Estimated by a model fitted to DFT

At the surrogate HSE06 level, Al on Sc's site next to a vacancy of O in cubic Sc2O3 (space group Ia-3) shows a binding energy (positive if they attract) (Al_Sc(0) + v_O(+2) → Al_Sc–v_O(+2)) of 0.66 eV. At the ML-predicted HSE06 level, the Be_Hf-Mg_Zr complex in Hf0.5Zr0.5O2 in hafnia's polar orthorhombic form, with Hf and Zr in alternate (001) planes shows a neutral binding energy of 1.88 eV. According to ML-predicted HSE06, a complex of the Ca-on-In substitution and the Ca-on-In substitution at nearest-neighbour separation in bixbyite In2O3 has a pair binding energy at total charge +1 of 1.19 eV. According to surrogate HSE06, Se on the O sublattice as a nearest neighbour of one Ag atom in place of a host Ce atom in fluorite CeO2 has a complex binding energy, Ag_Ce(-1) + Se_O(0) → Ag_Ce–Se_O(-1) of 2.21 eV. At the ML-estimated HSE06 level, Se occupying one O site and one K atom in place of a host Be atom on neighbouring sites in wurtzite BeO (space group P63mc) shows a complex binding energy for total charge +2 of 2.6 eV. According to ML-HSE06, interstitial Be as a nearest neighbour of the Sb-on-Ge substitution in germanium has a charge-neutral pair binding energy of 0.35 eV. According to surrogate HSE06, a Cl interstitial next to a H_i interstitial in h-BN (space group P63/mmc) has a fixed-charge binding energy (q = -2) of -0.11 eV. According to ML-HSE06, Re occupying one Si site next to substitutional Ge on the Si site in beta-SiC has a binding energy, neutral complex from neutral partners of -0.06 eV. At the ML-HSE06 level, B in place of one Ge atom next to a Co_i interstitial in SiGe, ordered as zinc blende (the real alloy is random) shows a binding energy in the neutral charge state of 1.51 eV. At the ML-HSE06 level, the Ga_i-Ni_i pair in wurtzite GaN shows an energy released by the reaction Ga_i(+3) + Ni_i(+1) → Ga_i–Ni_i(+4) of -1.31 eV. According to ML-predicted HSE06, a complex of silicon incorporated on the hafnium sublattice and a vanadium interstitial defect in monoclinic HfO2 (space group No. 14) has a pairing energy for (Si_Hf–vanadium_i) (q = +1) formed from Si_Hf (q = 0) + vanadium_i (q = +1) (energy cost of separating the pair) of 1.36 eV. According to ML-HSE06, a vacancy of In next to interstitial vanadium (V, which isn't a vacancy) in CuAu-I ordered InGaAs2 (space group P-4m2) (an ordered alloy) has an E_bind for Fermi level in the middle of the gap (isolated defects minus complex) of 2.44 eV. At the surrogate HSE06 level, interstitial Cu beside Be substituting for C in C (space group Fd-3m) shows a pair binding energy (Be_C(0) + Cu_i(+1) → Be_C–Cu_i(+1)) of 2.66 eV. According to surrogate HSE06, Re occupying one Ga site immediately neighbouring substitutional Cd on the Ga site in zinc-blende GaAs (space group F-43m) has a complex binding energy, Cd_Ga(-1) + Re_Ga(0) → Cd_Ga–Re_Ga(-1) of 0.1 eV. At the ML-predicted HSE06 level, Nb on Al's site next to Zr on Al's site in α-Al2O3 shows a binding energy (positive if they attract) (between neutral defects) of 1.24 eV. At the estimated HSE06 level, Lu substituting for In paired with Sn at an In site in InGaZnO4 (space group P2/m) (an ordered alloy) shows a neutral binding energy of 0.03 eV. According to surrogate HSE06, the Ba_La-Be_i complex in hexagonal La2O3 has a binding energy in the neutral charge state of 2.87 eV. At the ML-estimated HSE06 level, a nearest-neighbor pair of Sr in place of one Al atom and a N_Al substitution in wurtzite AlN shows a complex binding energy for total charge -4 of -0.16 eV. According to estimated HSE06, substitutional B on the Zn site directly beside a single Si atom replacing Zn in zinc-blende ZnS has an energy lowering upon pairing, B_Zn(+1) + Si_Zn(0) → B_Zn–Si_Zn(+1) of 0.61 eV. At the surrogate HSE06 level, the nearest-neighbour configuration of the Na interstitial and one C atom in an interstitial position in monoclinic ZrO2 shows a binding energy, neutral complex from neutral partners of 2.08 eV. According to estimated HSE06, a vacancy of Mg next to interstitial C in MgO (space group Fm-3m) has a complex binding energy with E_F at the valence band's top of 3.52 eV. At the ML-predicted HSE06 level, a complex of a C atom occupying an O site and a Si_Sn substitution in alpha-SnO (space group P4/nmm) shows a binding energy in the neutral charge state of 0.51 eV. At the estimated HSE06 level, I replacing a N atom next to a Fe interstitial in β-Si3N4 shows a binding energy with pair and constituents neutral of 0.93 eV. According to estimated HSE06, a nearest-neighbor pair of a Li_Ga substitution and In in place of one Ga atom in zinc-blende GaP has a binding energy of the complex formed via In_Ga(0) + Li_Ga(-1) → In_Ga–Li_Ga(-1) of 0.07 eV.